the ordered Hg0.5Cd0.5S (10-10) surface (space group P3m1) (from the bulk band edges) was studied in ML-HSE06 hybrid DFT, where its ionization potential (IP) equals 6.3 eV.

the Al(OH)2Br·2H2O (110) surface (space group C2/c) (from the bulk band edges) was studied in ML-HSE06 hybrid DFT, where its ionization potential (IP) equals 8.1 eV.

the Sn2Ce3Sr5Rb10S20 (010) surface (space group P-1) (from the bulk band edges) was studied in ML-HSE06 hybrid DFT, where its ionization potential (IP) equals 4.6 eV.

Within ML-r2SCAN meta-GGA, the Pr4Li2O2F9 (001) surface (space group P21/m) (from the bulk band edges) (remark: 4f levels left out) is found to have an ionization potential (IP) of 2.7 eV.

The (10-1) surface of Bi3NiO6 (space group P-1) (from the bulk band edges) was studied in ML-r2SCAN+U, where its ionization potential (IP) equals 4.7 eV.

Within ML-HSE06 hybrid DFT, the Ga4BaSe7 (010) surface (space group Pc) (from the bulk band edges) is found to have an ionization potential (IP) of 6.2 eV.

the ZrMgHf2Se2O8 (100) surface (space group P21) (from the bulk band edges) was studied in ML-r2SCAN meta-GGA, where its ionization potential (IP) equals 5.9 eV.

Within ML-HSE06 hybrid DFT, the (103) surface of KMgHF2 (space group P4/mmm) (from the bulk band edges) is found to have an ionization potential (IP) of 6.5 eV.

Within ML-r2SCAN meta-GGA, the (130) surface of RbBi2AgS4 (space group Cmc21) (from the bulk band edges) is found to have an ionization potential (IP) of 4.6 eV.

the NbBiBa2O6 (001) surface (space group C2/m) (from the bulk band edges) was studied in ML-HSE06 hybrid DFT, where its ionization potential (IP) equals 3.5 eV.

Within ML-r2SCAN meta-GGA, the CaNbP2O8 (112) surface (space group C2/m) (from the bulk band edges) is found to have an ionization potential (IP) of 5.3 eV.

The (110) surface of GaP (space group F-43m) (from the bulk band edges) was studied in ML-r2SCAN meta-GGA, where its ionization potential (IP) equals 5.5 eV.

Within ML-HSE06 hybrid DFT, the CdSr2SiSb2O8 (0001) surface (space group R3m) (from the bulk band edges) is found to have an ionization potential (IP) of 5.4 eV.

the KTP-type KGeO5P (110) surface (from the bulk band edges) was studied in ML-HSE06 hybrid DFT, where its ionization potential (IP) equals 8.4 eV.

Within ML-HSE06 hybrid DFT, the MgAs2O6 (110) surface (space group C2/c) (from the bulk band edges) is found to have an ionization potential (IP) of 9.1 eV.

the GaNaSe2 (110) surface (space group I-4m2) (from the bulk band edges) was studied in ML-HSE06 hybrid DFT, where its ionization potential (IP) equals 5.3 eV.

the AlBiSiO5 (110) surface (space group Cc) (from the bulk band edges) was studied in ML-r2SCAN meta-GGA, where its ionization potential (IP) equals 7.0 eV.

the NiBa3N2O (110) surface (space group P4/mmm) (from the bulk band edges) was studied in ML-r2SCAN meta-GGA, where its ionization potential (IP) equals 2.8 eV.

Within ML-r2SCAN meta-GGA, the IrScO3 (001) surface (space group Pnma) (from the bulk band edges) is found to have an ionization potential (IP) of 4.8 eV.

Within ML-HSE06 hybrid DFT, the SnHf4Ca23O32 (011) surface (space group Amm2) (from the bulk band edges) is found to have an ionization potential (IP) of 3.9 eV.

Within ML-HSE06 hybrid DFT, the (110) surface of BaAg2GeS4 (space group Ama2) (from the bulk band edges) is found to have an ionization potential (IP) of 5.7 eV.

Within ML-r2SCAN meta-GGA, the Zn4TiBaAs2N8 (120) surface (space group Pmmn) (from the bulk band edges) is found to have an ionization potential (IP) of 4.8 eV.

The (110) surface of CsBS2 (space group I-42d) (from the bulk band edges) was studied in ML-HSE06 hybrid DFT, where its ionization potential (IP) equals 5.1 eV.

Within ML-r2SCAN+rVV10, the Ag3CsTe2 (20-1) surface (space group C2/m) (from the bulk band edges) is found to have an ionization potential (IP) of 4.0 eV.

the Ti3Ac4O12 (001) surface (space group I4/mmm) (from the bulk band edges) was studied in ML-r2SCAN+U, where its ionization potential (IP) equals 4.9 eV.

Within ML-HSE06 hybrid DFT, the V2TiO7 (010) surface (space group Cm) (from the bulk band edges) is found to have an ionization potential (IP) of 9.0 eV.

Within ML-HSE06 hybrid DFT, the CdZnSi2As4 (103) surface (space group I-4) (from the bulk band edges) is found to have an ionization potential (IP) of 5.4 eV.

the Rb2Ni(SeO4)2·6H2O (100) surface (space group P21/c) (from the bulk band edges) was studied in ML-r2SCAN+U, where its ionization potential (IP) equals 6.8 eV.

the AlCdSbS (01-12) surface (space group R3m) (from the bulk band edges) was studied in ML-r2SCAN+rVV10, where its ionization potential (IP) equals 5.1 eV.

Within ML-HSE06 hybrid DFT, the Ta7DyO19 (11-20) surface (space group P-6c2) (from the bulk band edges) (remark: 4f levels left out) is found to have an ionization potential (IP) of 8.8 eV.

Within ML-HSE06 hybrid DFT, the ScNd6LaTe12 (110) surface (space group Cmm2) (from the bulk band edges) (remark: 4f levels left out) is found to have an ionization potential (IP) of 5.2 eV.

The (11-20) surface of InAl2Sb3 (space group P3m1) (from the bulk band edges) was studied in ML-r2SCAN+rVV10, where its ionization potential (IP) equals 4.8 eV.